{"formula": "Hf1 O6 Ti2", "sg": "Pca2_1", "xc": "ML-HSE", "predicted band-gap energy [eV]": 4.53}
{"formula": "ZnGaAsS", "sg": "R3m", "xc": "ML-GW (G₀W₀@r²SCAN)", "predicted band-gap energy [eV]": 2.11}
{"formula": "Mn3 Se8 Ti3", "sg": "R-3m", "xc": "ML-HSE", "predicted band-gap energy [eV]": 0.06}
{"formula": "As2 K3 Nd1 S8", "sg": "C2/c", "xc": "ML-HSE", "remark": "4f levels left out", "predicted band-gap energy [eV]": 2.75}
{"formula": "Ag1 Ga1 Ge1 Se4", "sg": "I-4", "xc": "ML-HSE", "predicted band-gap energy [eV]": 2.22}
{"formula": "K6 S6 Sb1 Se2 Ta1", "sg": "R3c", "xc": "ML-HSE", "predicted band-gap energy [eV]": 2.93}
{"formula": "Ge1 Nb1 Se1 Te1", "sg": "Pmna", "xc": "ML-HSE", "predicted band-gap energy [eV]": 0.00}
{"formula": "Co1 Nb1 Os1", "sg": "Imma", "xc": "ML-HSE", "predicted band-gap energy [eV]": 0.00}
{"formula": "MnTc3O6", "sg": "C2/m", "xc": "ML-HSE", "predicted band-gap energy [eV]": 1.25}
{"formula": "Na3 Np2 S4 Te2 Ti1", "sg": "P2_1/m", "xc": "ML-HSE", "predicted band-gap energy [eV]": 0.89}
{"formula": "Br12 Ca5 Zn1", "sg": "C2/m", "xc": "ML-HSE", "predicted band-gap energy [eV]": 4.91}
{"formula": "Cd1 Cs1 S3 Y1", "sg": "Cmcm", "xc": "ML-HSE", "predicted band-gap energy [eV]": 3.69}